Surrogate-model predictions

When Ba on Al's site next to C on O's site in α-Al2O3 (space group R-3c) is calculated with estimated HSE06 hybrid DFT, the binding energy (positive if they attract) (Fermi level at mid-gap) is 0.89 eV. When a pair made of Fe at an interstitial site and a Si vacancy defect in 3C-SiC is calculated with ML-estimated HSE06 hybrid DFT, the binding energy (positive if they attract) (v_Si(-1) + Fe_i(0) → v_Si–Fe_i(-1)) is 3.32 eV. We ran ML-estimated HSE06 hybrid DFT on a pair made of Mn at an interstitial site and a substitutional Ag dopant in Si and found that its binding energy (positive if they attract) (Ag_Si(-1) + Mn_i(0) → Ag_Si–Mn_i(-1)) is 1.85 eV. We ran surrogate HSE06 hybrid DFT on a pair made of N on the O site and Fe on the Hf site in monoclinic HfO<sub>2</sub> and found that its binding energy (positive if they attract) (Fe_Hf(-1) + N_O(0) → Fe_Hf–N_O(-1)) is 0.53 eV. When a pair made of Sc on the Ga site and Mo on the Ga site in GaN is calculated with ML-predicted HSE06 hybrid DFT, the binding energy (positive if they attract) (Fermi level at mid-gap) is 0.14 eV. When a pair made of Nb on the Si site and B on the Si site in α-quartz SiO<sub>2</sub> (space group P3<sub>2</sub>21) is calculated with surrogate HSE06 hybrid DFT, the binding energy (positive if they attract) (B_Si(-1) + Nb_Si(-1) → B_Si–Nb_Si(-2)) is -0.49 eV. When a pair made of N on the O site and Mn on the Zr site in monoclinic ZrO<sub>2</sub> is calculated with ML-HSE06 hybrid DFT, the binding energy (positive if they attract) (Mn_Zr(0) + N_O(+2) → Mn_Zr–N_O(+2)) is 1.64 eV.